Compound; Theory; Remark; Threshold shift [V]
amorphous SiO2/HfO2 stack with an oxide layer whose cations are 50% neodymium and 50% scandium; ML-DFT-r2SCAN; "a learned potential made the glass; this method failed a lab check; the HfO2 is largely crystalline"; -0.381
amorphous SiO2/HfO2 stack with an oxide layer whose cations are 75% neodymium and 25% ytterbium; ML-DFT-r2SCAN; "a learned potential made the glass; this method failed a lab check; the HfO2 is largely crystalline"; -0.506
amorphous SiO2/HfO2 stack with an oxide layer whose cations are 75% promethium and 25% niobium; ML-DFT-r2SCAN; "a learned potential made the glass; this method failed a lab check; the HfO2 is largely crystalline"; -0.404
amorphous SiO2/HfO2 with an oxide layer of 75% Rb and 25% Lu; ML-DFT-r2SCAN; "a learned potential made the glass; this method failed a lab check; the HfO2 is largely crystalline"; -1.687
amorphous SiO2/HfO2 stack with an oxide layer whose cations are 75% boron and 25% praseodymium; ML-DFT-r2SCAN; "a learned potential made the glass; this method failed a lab check; the HfO2 is largely crystalline"; -0.330
amorphous SiO2/HfO2 stack with an oxide layer whose cations are 50% dysprosium and 50% indium; ML-DFT-r2SCAN; "a learned potential made the glass; this method failed a lab check; the HfO2 is largely crystalline"; -0.249
amorphous SiO2/HfO2 gate stack with 10.9×10¹⁴ cations/cm² in its TeO_x dipole layer; ML-DFT-r2SCAN; "a learned potential made the glass; this method failed a lab check; the HfO2 is largely crystalline"; -0.913
amorphous SiO2/HfO2 stack with an oxide layer whose cations are 75% vanadium and 25% scandium; ML-DFT-r2SCAN; "a learned potential made the glass; this method failed a lab check; the HfO2 is largely crystalline"; -0.181
amorphous SiO2/HfO2 stack with an oxide layer whose cations are 50% calcium and 50% lutetium; ML-DFT-r2SCAN; "a learned potential made the glass; this method failed a lab check; the HfO2 is largely crystalline"; -0.593
amorphous SiO2/HfO2 stack with an oxide layer whose cations are 50% indium and 50% promethium; ML-DFT-r2SCAN; "a learned potential made the glass; this method failed a lab check; the HfO2 is largely crystalline"; -0.360
amorphous SiO2/HfO2 gate stack with 3.6×10¹⁴ cations/cm² in its TaO_x dipole layer; ML-DFT-r2SCAN; "a learned potential made the glass; this method failed a lab check; the HfO2 is largely crystalline"; -0.220
amorphous SiO2/HfO2 stack with an oxide layer whose cations are 75% terbium and 25% tellurium; ML-DFT-r2SCAN; "a learned potential made the glass; this method failed a lab check; the HfO2 is largely crystalline"; -0.435